Q: What does ML-r²SCAN give for K4CoFe3O8 [Pmma]?
A: The G is 39.2 GPa.

Q: What does ML-r²SCAN give for a-Ni0.79Ta0.05B0.16 (remark: a learned potential made the glass)?
A: The density is 9.37 g/cm^3.

Task: estimate the ML-r²SCAN result for Ba2Sb2O7 [P-1].
Answer: ε(0) 11.2

Task: estimate the ML-r²SCAN result for Re3Sn2OsRh12W6 [Amm2].
Answer: G 146 GPa

Task: estimate the ML-r2SCAN+rVV10 with HSE06 band edges result for the BaSb2O6 (10-12)/trigonal SiO2 (01-11) interface.
Answer: valence band offset ΔEv (positive if lower in SiO2) 0.08 eV

Task: estimate the ML-r²SCAN result for K2Pt(CN)6 [P-31m].
Answer: estimated electronic band gap 5.88 eV

Task: estimate the ML-r²SCAN result for LiVF6 [C2/m].
Answer: CBM effective mass 14.8 m0

Q: What does ML-GGA-PBEsol give for ZrNi6Pd3Pt6 [P-6m2]?
A: The enthalpy of formation is -0.22 eV atom⁻¹.

Q: What does ML-r²SCAN give for the (1 0 0) surface plane of LaTe [Fm-3m]?
A: The workfunction is 2.80 eV.

Task: estimate the ML-r2SCAN+rVV10 result for ordered RbBr0.625Cl0.375 [R-3m].
Answer: hole effective mass 4.5 m0

Task: estimate the ML-r²SCAN result for a neutral arsenic vacancy in AlNi2AsN [Cmcm] (arsenic-rich environment).
Answer: defect formation energy 1.53 eV

Task: estimate the ML-r2SCAN+rVV10 result for non-crystalline Sn0.63La0.37O1.81 (remark: a learned potential made the glass).
Answer: density 6.39 g/cm^3

Q: What does ML-r²SCAN give for Sr2PtLa [P21/m]?
A: The bulk elastic modulus is 23.6 GPa.

Task: estimate the ML-r2SCAN+U, with HSE06's ε∞ result for Si3Mo2F10 [P1].
Answer: ε(0) 4.47

Q: What does ML-r²SCAN give for crystalline Hf on amorphous HfSiO4 (remark: a learned potential made the glass; this method failed a lab check)?
A: The effective work function is 3.88 eV.

Q: What does ML-r²SCAN give for the (20-21) surface plane of Er6GaPd2 [P-62m]?
A: The surface energy is 1.14 J m⁻².

Q: What does ML-r2SCAN, quasi-harmonic to first order give for Zn3O2Se [P2/c]?
A: The average linear CTE at 300 K (r2SCAN) is 6.0 ×10⁻⁶ K⁻¹.

Q: What does ML-r2SCAN+rVV10 give for Cs3Sr3Sb2P [P-1]?
A: The estimated electronic band gap is 1.44 eV.

Task: estimate the ML-r²SCAN result for Ra2MgRuO5 [Cmc21].
Answer: enthalpy of formation -2.25 eV atom⁻¹

Task: estimate the ML-r²SCAN result for Ag2WS4 [I-42m] (temperature: 300 K).
Answer: phonon thermal conductivity of the isotopically pure crystal 1.84 W/m-K

Q: What does ML-r2SCAN+rVV10 give for GeF2 (100) grown on Sr3GeO (100) (remark: this method failed a lab check)?
A: The separation work is 1.81 J m⁻².

Q: What does ML-r²SCAN give for Cu2SnPS4F [P21/c] (remark: without LO-TO splitting)?
A: The highest Γ-point phonon frequency is 590 cm^-1.

Q: What does ML-r²SCAN give for KAsO3 [R-3] (remark: without LO-TO splitting)?
A: The highest Γ-point phonon frequency is 734 cm^-1.

Q: What does ML-r2SCAN+rVV10 give for Hg3O2(BF4)Br2 [P21/c]?
A: The estimated electronic band gap is 0.61 eV.

Task: estimate the ML-r2SCAN+U result for Nd8YCr7O24 [P-1].
Answer: hole effective mass 6.3 m0

Q: What does ML-r2SCAN+rVV10 give for non-crystalline Si0.74Mg0.16Al0.1O1.79 (remark: a learned potential made the glass)?
A: The density is 2.42 g/cm^3.

Q: What does ML-r2SCAN+rVV10 with HSE06 band edges give for the K3As (0001)/SbGaO3 (001) (Pcca) interface?
A: The valence band offset ΔEv (positive if lower in SbGaO3) is 2.12 eV.

Task: estimate the ML-r2SCAN with HSE06 band edges result for La5Si3 on InP(110) (remark: this method failed a lab check).
Answer: barrier height ΦBn 0.23 eV

Q: What does ML-HSE06 + SOC give for the In0.1875Ga0.8125As0.75P0.25/ZnSe1−xTex (x = 0.625) heterojunction, coherently strained to (001)-oriented GaAs0.4375P0.5625 (remark: this method failed a lab check)?
A: The conduction band offset ΔEc (positive if lower in In0.1875Ga0.8125As0.75P0.25) is 0.30 eV.

Task: estimate the ML-r²SCAN result for Y4Hf3ZrPt6Rh18 [Cm].
Answer: plasma energy 3.36 eV

Q: What does ML-HSE06 give for a boron atom occupying an oxygen lattice site in YMgVO5 [P21/c] (remark: further charges may be stable)?
A: The charge-state transition level (0/−) referenced to the VBM is 3.77 eV.

Task: estimate the ML-HSE06 result for Na3Cd4VS8 [P-4].
Answer: estimated electronic band gap 1.68 eV